Surrogate-model predictions

Compound  Space group  Case  Method  Remark  Result
monoclinic HfO$_{2}$  P2$_{1}$/c  substitutional S impurity at the O site complexed with interstitial K  ML-predicted hybrid DFT (HSE06)  shallow levels aren't counted  E(5+/3+) - E$_{VBM}$ 1.29 eV
A-La$_{2}$O$_{3}$  -  substitutional Ga impurity at the La site complexed with interstitial Na  estimated hybrid DFT (HSE06)  -  pairing energy (neutral pair from neutral constituents, isolated defects minus complex) 0.99 eV
beta-Si3N4  P63/m  Al on Si's site next to interstitial O  ML-estimated hybrid DFT (HSE06)  shallow levels aren't counted  E(-/3-) - E$_{VBM}$ 3.07 eV
AlN  -  substitutional Li impurity at the Al site complexed with a substitutional Mn impurity at the Al site  ML-estimated hybrid DFT (HSE06)  -  pairing energy (neutral pair from neutral constituents, isolated defects minus complex) 1.6 eV
C  Fd$\bar{3}$m  Si interstitial migration, diamond-cubic, q=+2  estimated DFT (r2SCAN)  -  migration barrier 2.72 eV
α-quartz GeO$_{2}$  -  substitutional Na impurity at the Ge site complexed with a substitutional Y impurity at the Ge site  ML-estimated hybrid DFT (HSE06)  -  pairing energy (Fermi level at the conduction band minimum, isolated defects minus complex) -2.57 eV
monoclinic ZrO2  P21/c  Ge on Zr's site next to Si on Zr's site  ML-estimated hybrid DFT (HSE06)  -  pairing energy (Ge$_{\mathrm{Zr}}$′′ + Si$_{\mathrm{Zr}}$′ -> (Ge$_{\mathrm{Zr}}$-Si$_{\mathrm{Zr}}$)′′′, isolated defects minus complex) 0.13 eV
3C-CSi  F$\bar{4}$3m  substitutional P impurity at the Si site complexed with interstitial Co  surrogate hybrid DFT (HSE06)  -  pairing energy (Fermi level in the middle of the gap, isolated defects minus complex) -0.59 eV
h-BN  P63/mmc  Sc on B's site next to a vacancy of B  estimated hybrid DFT (HSE06)  -  pairing energy (neutral pair from neutral constituents, isolated defects minus complex) 3 eV
In$_{2}$O$_{3}$  Ia$\bar{3}$  Pd interstitial migration, bixbyite, q=+1  surrogate DFT (r2SCAN)  -  migration barrier 0.65 eV
BeO  P6$_{3}$mc  Fe interstitial migration, wurtzite, q=+2  ML-predicted hybrid DFT (HSE06)  -  migration barrier 1.46 eV
rutile SnO2  P42/mnm  Li on Sn's site next to a vacancy of O  surrogate hybrid DFT (HSE06)  -  pairing energy (Fermi level at the conduction band minimum, isolated defects minus complex) 2.66 eV
alpha-quartz SiO2  P3221  Cd on Si's site next to S on O's site  estimated hybrid DFT (HSE06)  -  pairing energy (Cd$_{\mathrm{Si}}$′ + S$_{\mathrm{O}}^{×}$ -> (Cd$_{\mathrm{Si}}$-S$_{\mathrm{O}}$)′, isolated defects minus complex) 2.29 eV
AsGa  -  substitutional Te impurity at the As site complexed with interstitial Mn  surrogate hybrid DFT (HSE06)  shallow levels aren't counted  E(2+/+) - E$_{VBM}$ 0.55 eV
N$_{2}$OSi$_{2}$  Cmc2$_{1}$  substitutional Ga impurity at the N site complexed with a vacancy on the Si sublattice  ML-hybrid DFT (HSE06)  shallow levels aren't counted  E(2+/+) - E$_{VBM}$ 1.28 eV
diamond cubic Si  Fd-3m  Bi on Si's site next to interstitial vanadium (V, which isn't a vacancy)  estimated hybrid DFT (HSE06)  shallow levels aren't counted  E(+/0) - E$_{VBM}$ 0.81 eV
ordered Hf$_{0.5}$Zr$_{0.5}$O$_{2}$  Pc  substitutional Al impurity at the Zr site complexed with a substitutional Li impurity at the Hf site, long-range-ordered alloy  ML-predicted hybrid DFT (HSE06)  -  pairing energy (Al$_{\mathrm{Zr}}$′ + Li$_{\mathrm{Hf}}^{×}$ -> (Al$_{\mathrm{Zr}}$-Li$_{\mathrm{Hf}}$)′, isolated defects minus complex) 0.98 eV
GaN  -  substitutional F impurity at the N site complexed with interstitial Cu  ML-hybrid DFT (HSE06)  shallow levels aren't counted  E(3+/+) - E$_{VBM}$ 1.63 eV
OZn  -  substitutional Sn impurity at the Zn site complexed with interstitial Cr  estimated hybrid DFT (HSE06)  shallow levels aren't counted  E(+/0) - E$_{VBM}$ 2.34 eV
HfO$_{4}$Si  I4$_{1}$/amd  substitutional Al impurity at the Si site complexed with a vacancy on the Si sublattice  surrogate hybrid DFT (HSE06)  shallow levels aren't counted  E$_{CBM}$ - E(-/2-) 4.67 eV
rhombohedral AlLaO$_{3}$  R$\bar{3}$c  substitutional Ca impurity at the La site complexed with a substitutional Fe impurity at the Al site  estimated hybrid DFT (HSE06)  -  pairing energy (Ca$_{\mathrm{La}}$′ + Fe$_{\mathrm{Al}}$′ -> (Ca$_{\mathrm{La}}$-Fe$_{\mathrm{Al}}$)′′, isolated defects minus complex) -0.08 eV
Al$_{5}$O$_{12}$Y$_{3}$  Ia$\bar{3}$d  vanadium interstitial migration, garnet, q=+5  estimated DFT (r2SCAN)  -  migration barrier 1.48 eV
diamond-cubic Ge  Fd-3m  Mg on Ge's site next to interstitial Be  ML-hybrid DFT (HSE06)  -  pairing energy (Mg$_{\mathrm{Ge}}$′′ + Be$_{\mathrm{i}}^{••}$ -> (Mg$_{\mathrm{Ge}}$-Be$_{\mathrm{i}}$)$^{×}$, isolated defects minus complex) 1.61 eV
2H-S$_{2}$W  -  substitutional Ag impurity at the W site complexed with a substitutional Lu impurity at the W site  estimated hybrid DFT (HSE06)  -  pairing energy (Ag$_{\mathrm{W}}^{×}$ + Lu$_{\mathrm{W}}$′ + h⁺ -> (Ag$_{\mathrm{W}}$-Lu$_{\mathrm{W}}$)$^{×}$, isolated defects minus complex) 0.62 eV